Estimates, from a fitted model

For each compound: ML-estimated bandgap [eV]; ML-estimated formation enthalpy [eV/atom]; ML-estimated Vickers hardness [GPa]; ML-estimated Debye θ [K]; ML-estimated bulk modulus [GPa]
SrCdAl2Ge2As6 = 1.28, -0.45, 5.4, 272, 59
NaH0.9F0.1 = 5.68, -0.55, 0.9, 494, 24.1
AgPrS4Si = 3.00, -1.31, 3.0, 266, 51
Mn0.1Bi2Br0.8Se2.2 = 0.87, -0.43, 0.8, 141, 30.1
KLaSnSe3.94As0.06 = 2.05, -1.33, 1.6, 167, 21.2
Al4Se7Sr = 3.46, -1.33, 3.1, 244, 35.6
B3NaO9Zn4 = 2.49, -2.22, 5.6, 408, 72
Cu2HgI5 = 1.88, -0.36, 0.9, 118, 20.0
Cu2NiGeTe4 = 0.58, -0.17, 2.5, 214, 55
Al0.98In0.02P = 2.49, -0.80, 7.1, 518, 89
Ag0.3Cs0.7Ge5InSe12 = 1.94, -0.47, 2.0, 176, 23.6
Pr3B5O12 = 5.96, -3.26, 10, 535, 144
Rb2WBr4.95Cl1.05 = 1.41, -1.36, 1.0, 123, 13.8
Al0.9In0.1N = 4.96, -1.47, 16, 820, 193
Ga0.2In0.8PS4 = 3.24, -0.52, 2.4, 235, 24.1
Hg7.5As3.2P0.8Cl6 = 1.95, -0.51, 0.8, 133, 30.0
Ba2GeO4 = 5.10, -2.83, 3.9, 315, 74
Ho3Li2.55Na0.45O12W2 = 3.90, -2.97, 7.2, 403, 124
GaAs0.92P0.08 = 1.48, -0.42, 6.9, 350, 75
Rb2Sb9S11 = 1.74, -0.46, 0.9, 186, 21.4
Ge3MgRb2Te8 = 1.00, -0.52, 1.4, 143, 16.4
Zn0.5Mg0.5Sb = 0.69, -0.24, 2.4, 245, 47.8
Pr2SSe3Zn (P1) = 2.09, -1.84, 2.7, 239, 57
NaYSe2 = 3.23, -1.95, 1.7, 267, 40.9